| Compound | Method | Remark | p-type Schottky barrier [eV] |
|---|---|---|---|
| V3Ge(100) (Pm-3n)/YPO4(110) (I4_1/amd) interface | ML-r2SCAN+rVV10 with HSE06 band edges | this method failed a lab check | 5.3 |
| TaN(100) (Fm-3m)/TlInSe2(211) (I4/mcm) interface | ML-r2SCAN+rVV10 with HSE06 band edges | this method failed a lab check | 1.1 |
| LaMg(100) (Pm-3m)/MgGeO3(110) (C2/c) interface | ML-r2SCAN+rVV10 with HSE06 band edges | this method failed a lab check | 4.4 |
| R-3m Sb(0001) on Pnma CaTiO3(010) | ML-r2SCAN+rVV10 with HSE06 band edges | this method failed a lab check | 2.8 |
| Im-3m Mo(100) on P63mc AlN(0001)A | ML-r2SCAN+rVV10 with HSE06 band edges | this method failed a lab check | 3.0 |
| VRh3(100) (Pm-3m)/ZnSiAs2(100) (I-42d) interface | ML-r2SCAN+rVV10 with HSE06 band edges | this method failed a lab check | 0.4 |
| ZrB2(0001) (P6/mmm)/PrOBr(001) (P4/nmm) interface | ML-r2SCAN+rVV10 with HSE06 band edges | this method failed a lab check; 4f levels left out | 4.1 |
| NdCd(110) (Pm-3m)/BiSe2(10-1) (C2/m) interface | ML-r2SCAN+rVV10 with HSE06 band edges | this method failed a lab check; 4f levels left out | 0.7 |
| Au(111) (Fm-3m)/Bi2S3(100) (Pnma) interface | ML-r2SCAN+rVV10 with HSE06 band edges | this method failed a lab check | 1.7 |
| YSi2(001) (I4_1/amd)/MgGeN2(100) (Pna2_1) interface | ML-r2SCAN+rVV10 with HSE06 band edges | this method failed a lab check | 2.6 |
| SrAg5(10-10) (P6/mmm)/ThCl4(101) (I4_1/amd) interface | ML-r2SCAN+rVV10 with HSE06 band edges | this method failed a lab check | 4.5 |
| ErAs(100) (Fm-3m)/BN(0001) (P6_3/mmc) interface | ML-r2SCAN+rVV10 with HSE06 band edges | this method failed a lab check; 4f levels left out | 3.0 |
| Tm(0001) (P6_3/mmc)/WS2(0001) (P6_3/mmc) interface, fit 2 | ML-r2SCAN+rVV10 with HSE06 band edges | this method failed a lab check; 4f levels left out | 0.9 |
| Pm-3m NiAl(111) on F-43m GaP(111)B | ML-r2SCAN+rVV10 with HSE06 band edges | this method failed a lab check | 0.9 |
| W(110) (Im-3m)/Sr2GeSe4(010) (Ama2) interface | ML-r2SCAN+rVV10 with HSE06 band edges | this method failed a lab check | 2.1 |
| I4/mmm Hf3Te2(001) on R-3m CdCN2(01-12) | ML-r2SCAN+rVV10 with HSE06 band edges | this method failed a lab check | 1.1 |
| Be(0001) (P6_3/mmc)/CuGaS2(103) (I-42d) interface | ML-r2SCAN+rVV10 with HSE06 band edges | this method failed a lab check | 1.2 |
| TaB2(0001) (P6/mmm)/BN(0001) (P6_3/mmc) interface | ML-r2SCAN+rVV10 with HSE06 band edges | this method failed a lab check | 2.8 |
| YSi2(001) (I4_1/amd)/MoO3(100) (Pnma) interface | ML-r2SCAN+rVV10 with HSE06 band edges | this method failed a lab check | 3.0 |
| Ru4Si3(001) (Pnma)/RbNdSe2(0001) (R-3m) interface | ML-r2SCAN+rVV10 with HSE06 band edges | this method failed a lab check; 4f levels left out | 0.1 |
| Pnma TiSi(210) on Cc Cu2SnS3(010) | ML-r2SCAN+rVV10 with HSE06 band edges | this method failed a lab check | 0.7 |
| Cu(110) (Fm-3m)/Y2Ti2O7(100) (Fd-3m) interface | ML-r2SCAN+rVV10 with HSE06 band edges | this method failed a lab check | 3.5 |
| Cd(0001) (P6_3/mmc)/BaTiF6(11-20) (R-3m) interface | ML-r2SCAN+rVV10 with HSE06 band edges | this method failed a lab check | 6.1 |
| NbGe2(10-10) (P6_222)/SiO2(100) (I-42d) interface | ML-r2SCAN+rVV10 with HSE06 band edges | this method failed a lab check | 4.7 |
| ThP(100) (Fm-3m)/TiS3(001) (P2_1/m) interface | ML-r2SCAN+rVV10 with HSE06 band edges | this method failed a lab check | 0.8 |
| Ta2N(10-10) (P-31m)/SnO(001) (P4/nmm) interface | ML-r2SCAN+rVV10 with HSE06 band edges | this method failed a lab check | 0.4 |
| Ta2B(101) (I4/mcm)/Ge(100) (Fd-3m) interface | ML-r2SCAN+rVV10 with HSE06 band edges | this method failed a lab check | 0.1 |
| Nb3Se4(11-20) (P6_3/m)/Sb2Se3(100) (Pnma) interface | ML-r2SCAN+rVV10 with HSE06 band edges | this method failed a lab check | 1.0 |
| ThSe(100) (Fm-3m)/Si2CN4(100) (Aea2) interface | ML-r2SCAN+rVV10 with HSE06 band edges | this method failed a lab check | 3.4 |
| NbPd3(112) (I4/mmm)/ZnSb2O6(100) (P4_2/mnm) interface | ML-r2SCAN+rVV10 with HSE06 band edges | this method failed a lab check | 3.1 |
| Ti2AlC(0001) (P6_3/mmc)/Cs2SnCl6(110) (Fm-3m) interface | ML-r2SCAN+rVV10 with HSE06 band edges | this method failed a lab check | 3.8 |
| Fm-3m ZrC(100) on P21/c La2SiO5(010) | ML-r2SCAN+rVV10 with HSE06 band edges | this method failed a lab check | 3.7 |